ML estimates for materials that may not exist

Q: What does ML-r²SCAN give for orthorhombic IrTa2Mg3Sr2O11 in Imma?
A: The hole mass is 3.5 m_e.

Task: estimate the ML-r2SCAN+rVV10 result for triclinic C13H14N2O6S in P-1.
Answer: hole mass 10.0 m_e

Q: What does ML-r2SCAN+rVV10 give for C6H14F4Ba2O2Hf in P-1?
A: The hole mass is 12.6 m_e.

Q: What does ML-r²SCAN give for orthorhombic Lu3BO6 in Cmc2_1?
A: The hole mass is 1.97 m_e.

Q: What does ML-r²SCAN give for Nd5Ga5Ge2As2O22 in P21/m?
A: The hole mass is 5.5 m_e.

Q: What does ML-r²SCAN give for orthorhombic BiMgF5 in Pbcm?
A: The hole mass is 3.9 m_e.

Task: estimate the ML-r2SCAN+rVV10 result for monoclinic Lu2CeRb2Te6 in C2/m.
Answer: hole mass 0.96 m_e

Task: estimate the ML-r2SCAN+rVV10 result for Cs3Pb2I4Cl3 in Imm2.
Answer: hole mass 0.308 m_e

Task: estimate the ML-r2SCAN+rVV10 result for rhombohedral Sn2SeI2 in R-3m.
Answer: hole mass 0.34 m_e

Q: What does ML-r²SCAN give for TiWO5 in P-1?
A: The hole mass is 2.64 m_e.

Task: estimate the ML-r²SCAN result for Bi2PdMgO6 in P21/c.
Answer: hole mass 2.23 m_e

Task: estimate the ML-r²SCAN result for monoclinic IrLiS2 in P2_1/m.
Answer: hole mass 1.27 m_e

Task: estimate the ML-r²SCAN result for monoclinic NbInRa2O6 in C2/m.
Answer: hole mass 2.23 m_e

Task: estimate the ML-r2SCAN+rVV10 result for tetragonal Ag3NpYSr3S8 in P4_1.
Answer: hole mass 1.61 m_e

Task: estimate the ML-r²SCAN result for tetragonal PuCuBa2O6 in I4/m.
Answer: hole mass 4.4 m_e

Task: estimate the ML-r2SCAN+U+rVV10 result for monoclinic VMnCsCl6 in C2.
Answer: hole mass 9.2 m_e

Task: estimate the ML-r²SCAN result for rhombohedral BaP2TeS8 in R-3.
Answer: hole mass 1.93 m_e

Q: What does ML-r2SCAN+U give for CaVS4O12 in C2/c?
A: The hole mass is 32.1 m_e.

Task: estimate the ML-r²SCAN result for cubic Sc2CaS4 in Fd-3m.
Answer: hole mass 1.25 m_e

Task: estimate the ML-r2SCAN+U result for monoclinic SnRbP2O7 in P2_1/c.
Answer: hole mass 8.9 m_e

Task: estimate the ML-r2SCAN+rVV10 result for tetragonal Ag3NaCl4 in I-42m.
Answer: hole mass 1.62 m_e

Q: What does ML-r²SCAN give for tetragonal Li2KAsO4 in I-42m?
A: The hole mass is 4.4 m_e.

Q: What does ML-r2SCAN+rVV10 give for monoclinic InAlBaP8N16 in Pm?
A: The hole mass is 2.85 m_e.

Q: What does ML-r²SCAN give for Tl2Ag2ThSe4 in C2/m?
A: The hole mass is 0.86 m_e.